A fitted model's guesses for real and hypothetical materials (not first-principles results):

When a Mg interstitial (Mg_i) in cubic BaO (Fm-3m) is calculated with an ML model of the study of a defect (r²SCAN, against HSE06's band edges) (remark: further charges may be stable), the ΔE_f of the defect at midgap under optimal growth conditions for its formation is -0.4 eV.
When Fe3O4F2 (C2/m) is calculated with ML-r²SCAN+U and HSE06, the static relative permittivity is 20.
We ran ML-r²SCAN on Y5Ru2In4 (Pbam) and found that its ΔH_f is -0.6 eV per atom.
We ran ML-HSE06 with spin–orbit coupling on the Ga0.0625In0.9375As/Mg0.4375Zn0.5625Se heterojunction, (001) orientation, at the in-plane lattice constant of In0.75Al0.25As (remark: this method failed a lab check) and found that its CBO (Zn0.5625Mg0.4375Se − In0.9375Ga0.0625As) is 1.0 eV.
We ran ML-r²SCAN+rVV10 on the Cu2GeTe3 (121)/Ti2GaC (0001) interface (remark: this method failed a lab check) and found that its ideal work of separation is 3.2 J m-2.
We ran ML-r²SCAN+rVV10 on Sc4GaSbTe2 (C2/m) and found that its B_0 is 68 GPa.
When the PbTi0.25Zr0.75O3/KNbO3 heterojunction, (001) orientation, at the in-plane lattice constant of PbSnO3 is calculated with an ML model of a dielectric-dependent hybrid with spin–orbit coupling (remark: this method failed a lab check), the VBO (PbZr0.75Ti0.25O3 − KNbO3) is 0.6 eV.
We ran ML-r²SCAN on hexagonal CaNiBi (P6_3/mmc) and found that its B_0 is 57 GPa.
When tetragonal LiGa2ZnAs2 (I-42d) is calculated with ML-HSE06, the predicted bandgap is 0.0 eV.
When Ir and Sn on each other's sites in IrSn (P63/mmc) (charge: 0) is calculated with ML-r²SCAN, the close anti-site pair energy is 3.2 eV.
We ran ML-r²SCAN with HSE06 band edges on Li vacancy in Li2CdSiS4 (Pmn21) (in the growth that favours it most) (remark: further charges may be stable) and found that its formation energy with the Fermi level at midgap is 0.3 eV.
We ran ML-r²SCAN+rVV10 with HSE06 band edges on a Be-site vacancy (V_Be) in cubic Be3ZnO4 (P-43m) (in the growth that favours it most) (remark: further charges may be stable) and found that its formation energy with the Fermi level at midgap is 1.7 eV.
We ran ML-r²SCAN+rVV10 with HSE06 band edges on the FeCo (110)/MgGeP2 (001) interface, coincidence cell 3 (remark: this method failed a lab check) and found that its φ_Bn is 1.3 eV.
When a native Au interstitial (Au_i) in monoclinic DyTiAu3S3O14 (C2/c) is calculated with ML-r²SCAN+rVV10 with HSE06 band edges (remark: further charges may be stable; 4f levels left out), the (0/−) CTL above the VBM is 1.9 eV.
We ran ML-HSE06 on monoclinic SnPdSe2 (Pm) and found that its predicted bandgap is 0.0 eV.
We ran ML-r²SCAN on the a-SiO2/a-HfO2 interface with Po–Ra oxide interlayer (cation ratio 75:25) (remark: a learned potential made the glass; this method failed a lab check; the HfO2 is largely crystalline) and found that its threshold voltage shift is -1.10 V.